Surrogate-model predictions

polar orthorhombic HfO2, interstitial N atom with charge +3 by surrogate HSE06 => hopping barrier for long-range diffusion 0.96 eV
SiC, substitutional Au on the C sublattice diffusing with a C vacancy, q = -1, 3C by ML-estimated r2SCAN => migration barrier 5.31 eV